# Surrogate-model predictions (not simulated directly)

ML-DFT (r2SCAN) predicts that La2Pt2O5 (space group I41md) has a static dielectric constant ε0 of 19.0.